Machine-learning estimates, not calculations

{"formula": "ZrW2 (100)/BeTe (100) interface", "xc": "ML-estimated r²SCAN+rVV10", "remark": "this method failed a lab check: work of separation", "separation work [J/m²]": 3.04}
{"formula": "AlB2 (0001)/CaNb2O6 (010) interface", "xc": "ML-estimated r²SCAN+rVV10", "remark": "this method failed a lab check: work of separation", "separation work [J/m²]": 1.35}
{"formula": "Pd (001)/BaWO4 (101) (scheelite type) stack", "xc": "ML-estimated r²SCAN+rVV10", "remark": "this method failed a lab check: a work of adhesion's change between two substrates", "ideal work of separation (W_sep) [J/m²]": 0.72}
{"formula": "WN (10-10)/LaOS (111) interface", "xc": "ML-estimated r²SCAN+rVV10", "remark": "this method failed a lab check: work of separation", "separation work [J/m²]": 0.81}
{"formula": "CuInTe2 (001)/Cs2HgO2 (001) interface", "xc": "ML-estimated r²SCAN+rVV10", "separation work [J/m²]": 0.37}
{"formula": "AlInP2 (100) [zincblende (110)]/LaVO4 (010) interface", "xc": "ML-estimated r²SCAN+rVV10", "separation work [J/m²]": 0.73}
{"formula": "YbSi2 (10-11)/GeSe (001) interface", "xc": "ML-estimated r²SCAN+rVV10", "remark": "this method failed a lab check: work of separation", "separation work [J/m²]": 0.63}
{"formula": "MnIr (110)/Co2MnAl (111) interface", "xc": "ML-estimated r²SCAN+rVV10", "separation work [J/m²]": 4.61}
{"formula": "Tc (0001)/Bi2Se3 (0001) interface", "xc": "ML-estimated r²SCAN+rVV10", "remark": "this method failed a lab check: work of separation", "separation work [J/m²]": 2.02}
{"formula": "NiAl(110) on BeAl2O4(101) (olivine structure)", "xc": "ML-estimated r²SCAN+rVV10", "remark": "this method failed a lab check: a work of adhesion's change between two substrates", "ideal work of separation (W_sep) [J/m²]": 1.1}
{"formula": "F-43m CdTe(100) on P42/mnm TiO2(100)", "xc": "ML-estimated r²SCAN+rVV10", "separation work [J/m²]": 0.38}
{"formula": "I-4 Zr3Te(110) on Im-3m Ta(100)", "xc": "ML-estimated r²SCAN+rVV10", "separation work [J/m²]": 4.02}
{"formula": "R-3m Bi(01-12) on Cmce KO(010)", "xc": "ML-estimated r²SCAN+rVV10", "remark": "this method failed a lab check: work of separation", "separation work [J/m²]": 0.4}
{"formula": "C2/m CuAl(10-1) on Im-3m Fe(110)", "xc": "ML-estimated r²SCAN+rVV10", "separation work [J/m²]": 3.38}
{"formula": "Be(0001) on MgSiN2(100) (β-NaFeO2 structure)", "xc": "ML-estimated r²SCAN+rVV10", "remark": "this method failed its lab check", "ideal work of separation (W_sep) [J/m²]": 1.71}
{"formula": "MgAu (110)/rhombohedral Ga2O3 (10-11) interface", "xc": "ML-estimated r²SCAN+rVV10", "remark": "this method failed a lab check: work of separation", "separation work [J/m²]": 1.92}